Estimated by a model fitted to DFT

tetragonal titanium diantimonide (101)/CsCl-type TmTl (111) interface; ML-r2SCAN+rVV10; ideal work of separation (W_sep): 2 J/m^2